Crystal; Symmetry; Theory; Highest phonon frequency [cm-1]
ScAgTe; F-43m; ML-r2SCAN meta-GGA; 212
Ba3Zn3(TeO6)(AsO4)2; P-1; ML-r2SCAN meta-GGA; 899
LaYS3; Pnma; ML-r2SCAN meta-GGA; 355
BiMnPaO6; P312; ML-r2SCAN+U; 707
Si2P; I4/mmm; ML-r2SCAN meta-GGA; 500
ScHf3F15; R-3c; ML-r2SCAN meta-GGA; 664
Sr6Ca9Ge5O25; Cm; ML-r2SCAN meta-GGA; 821
Sr3In2O6; I4/mmm; ML-r2SCAN meta-GGA; 689
K2Zr3Si6SnO21; P-1; ML-r2SCAN meta-GGA; 1177
EuCuSbAsIrO11; C2/c; ML-r2SCAN meta-GGA; 783
Ca5Ru2O10; C222_1; ML-r2SCAN meta-GGA; 775
Cs2NaScF6; Fm-3m; ML-r2SCAN meta-GGA; 513
LaIr2O6; P-31m; ML-r2SCAN meta-GGA; 672
Pd3Ge2S2; I2_13; ML-r2SCAN meta-GGA; 340
La3TeBi5; P6_3/mcm; ML-r2SCAN+rVV10; 142
Y6Hf7ZnSb10W3; P-3m1; ML-r2SCAN meta-GGA; 221
Sr2LaNbO6; I4/m; ML-r2SCAN meta-GGA; 758
Rb2SrBeH6; P-1; ML-r2SCAN meta-GGA; 1592
Fr2CaH4; I4/mmm; ML-r2SCAN meta-GGA; 1114
Sr9YGa2I3O18; R-3c; ML-r2SCAN meta-GGA; 682
BiYO3; R3c; ML-r2SCAN meta-GGA; 613
BaCaSn; Pnma; ML-r2SCAN meta-GGA; 182
La8Sc4Te3O15; I-4m2; ML-r2SCAN meta-GGA; 701
ullmannite-type NiSbSe; -; ML-r2SCAN meta-GGA; 222
Cr4GeS8; F-43m; ML-r2SCAN+rVV10; 412
SrSnS3; Pnma; ML-r2SCAN+rVV10; 348
RaGeSi3O9; P-6c2; ML-r2SCAN meta-GGA; 1151
Er4MnSnHg2GeS11; P2_1/m; ML-r2SCAN+rVV10; 372
KPt2Te3; R-3m; ML-r2SCAN meta-GGA; 187
AlNbO4; C2/m; ML-r2SCAN meta-GGA; 1035
AlCrF6; R-3; ML-r2SCAN+U; 746
Th(AsO4)Cl; P2_12_12_1; ML-r2SCAN meta-GGA; 976